Calculated results with some random noise added

monoclinic hafnia, tungsten–vacancy defect pair (W_{Hf}–V_{O})
functional: approximate hybrid DFT (HSE06)
transition level ε(1-/2-) measured from the VBM: 4.86 eV

4H-silicon carbide, complex formed by a vanadium substitutional on silicon and a vacancy on the silicon sublattice
functional: approximate hybrid DFT (HSE06)
remark: vanadium_Si–v_Si(-4) may not be converged; vanadium_Si–v_Si can rearrange into a lower defect; v_Si can rearrange into a lower defect
binding energy E_b for (vanadium_{Si}-V_{Si})^4- formed from vanadium_{Si}^1- + V_{Si}^3- (energy released on pairing): -0.5 eV

α-gallium nitride, aluminum–boron defect pair (Al_{Ga}–B_{Ga})
functional: approximate hybrid DFT (HSE06)
binding energy E_b for (Al_{Ga}-B_{Ga})^1+ formed from Al_{Ga}^0 + B_{Ga}^1+ (energy released on pairing): -0.1 eV